NbIr3(110)/La2Zr2O7(110) interface by ML-r2SCAN+rVV10 (remark: this method failed a lab check) → work of separation 1.56 J/m²
NaBr(100)/Ca4Sb2O(001) interface by ML-r2SCAN+rVV10 (remark: this method failed a lab check) → work of separation 0.51 J/m²
Zr2Se(100)/MgTi2O5(001) interface by ML-r2SCAN+rVV10 (remark: this method failed a lab check) → work of separation 1.66 J/m²
P21/m Ta2Se3(10-1) on P-4m2 Si3Ge(110) [diamond structure (100)] by ML-r2SCAN+rVV10 (remark: this method failed a lab check) → work of separation 0.79 J/m²
SrSiO3(11-1)/IrO2(110) interface by ML-r2SCAN+rVV10 (remark: this method failed a lab check) → work of separation 1.31 J/m²
MgO2H2(0001)/InP(110) interface, fit 2 by ML-r2SCAN+rVV10 (remark: this method failed a lab check) → work of separation 0.22 J/m²
HfIr3(110)/BaNb4O6(001) interface by ML-r2SCAN+rVV10 (remark: this method failed a lab check) → work of separation 2.56 J/m²
Im-3m Nb(100) on R-3 MnTiO3(01-12) by ML-r2SCAN+rVV10 (remark: this method failed a lab check) → work of separation 2.35 J/m²
Ir(110)/Zn2PN3(100) interface by ML-r2SCAN+rVV10 (remark: this method failed a lab check) → work of separation 2.44 J/m²
CsCl(100)/Ba2ZrO4(001) interface by ML-r2SCAN+rVV10 (remark: this method failed a lab check) → work of separation 0.38 J/m²
Ti3AlN(100)/CuS2(100) interface by ML-r2SCAN+rVV10 (remark: this method failed a lab check) → work of separation 3.64 J/m²
BiAlO3(11-20)/perovskite CaSnO3(001) interface by ML-r2SCAN+rVV10 (remark: this method failed a lab check) → work of separation 3.05 J/m²
ZnTe(100)/Ag3PS4(110) interface by ML-r2SCAN+rVV10 (remark: this method failed a lab check) → work of separation 0.53 J/m²
Fm-3m NdSe(100) on Fm-3m CoSi2(110) by ML-r2SCAN+rVV10 (remark: this method failed a lab check) → work of separation 2.03 J/m²
MgB4(100)/AlGaAs2(100) [zincblende (110)] interface by ML-r2SCAN+rVV10 (remark: this method failed a lab check) → work of separation 1.03 J/m²
NbGe2(10-10)/AuSn(10-10) interface by ML-r2SCAN+rVV10 (remark: this method failed a lab check) → work of separation 1.92 J/m²
P4/mmm MnPd(101) on I4/mmm BaO2(001) by ML-r2SCAN+rVV10 (remark: this method failed a lab check) → work of separation 2.04 J/m²
TiAl3(001)/hexagonal BN(0001) interface by ML-r2SCAN+rVV10 (remark: this method failed a lab check) → work of separation 0.39 J/m²
Ta(110)/InP(100) interface by ML-r2SCAN+rVV10 (remark: this method failed a lab check) → work of separation 3.50 J/m²
PbO(100)/P(010) interface by ML-r2SCAN+rVV10 (remark: this method failed a lab check) → work of separation 0.32 J/m²
RuO2(101)/ferroelectric orthorhombic ZrO2(100) interface by ML-r2SCAN+rVV10 (remark: this method failed a lab check) → work of separation 2.89 J/m²
α-W(110)/SrZnO2(001) interface by ML-r2SCAN+rVV10 (remark: this method failed a lab check) → work of separation 2.40 J/m²
CuSe2(010)/PtAl(100) interface by ML-r2SCAN+rVV10 (remark: this method failed a lab check) → work of separation 1.35 J/m²
Fddd RuGa2(001) on P4/nmm Ta2Se(001) by ML-r2SCAN+rVV10 (remark: this method failed a lab check) → work of separation 0.93 J/m²
tetragonal MoO2(100)/CaO(100) interface by ML-r2SCAN+rVV10 (remark: this method failed a lab check) → work of separation 0.48 J/m²
Sr(0001)/Ti3InN(110) interface, fit 4 by ML-r2SCAN+rVV10 (remark: this method failed a lab check) → work of separation 1.86 J/m²
Nb(110)/AlNbO4(001) interface by ML-r2SCAN+rVV10 (remark: this method failed a lab check) → work of separation 1.81 J/m²
TaS2(0001)/cubic GeTe(100) interface, fit 2 by ML-r2SCAN+rVV10 (remark: this method failed a lab check) → work of separation 0.48 J/m²
CaO2(001)/cubic C(110) interface by ML-r2SCAN+rVV10 (remark: this method failed a lab check) → work of separation 1.43 J/m²
LaZn(110)/BAs(110) interface by ML-r2SCAN+rVV10 (remark: this method failed a lab check) → work of separation 2.15 J/m²
Si2N2O(110)/Ca2PI(0001) interface by ML-r2SCAN+rVV10 (remark: this method failed a lab check) → work of separation 0.26 J/m²
InSiTe3(0001)/RbHoO2(0001) interface by ML-r2SCAN+rVV10 (remark: this method failed a lab check) → work of separation 0.34 J/m²